La8Cu2Ru5Rh8 (space group C2/m) by ML-r2SCAN → absorptive part ε2 of the interband dielectric function averaged from 800 to 2500 nm 45.6
Ca4Ga6Co2Cu2B (space group C2/m) by ML-r2SCAN → absorptive part ε2 of the interband dielectric function averaged from 800 to 2500 nm 35.0
trigonal Ba3Er2Ge5Si4 (space group P3, #143) by ML-r2SCAN → absorptive part ε2 of the interband dielectric function averaged from 800 to 2500 nm 20.3
Y2Pt4Al3Bi (space group P-4m2) by ML-r2SCAN → absorptive part ε2 of the interband dielectric function averaged from 800 to 2500 nm 39.0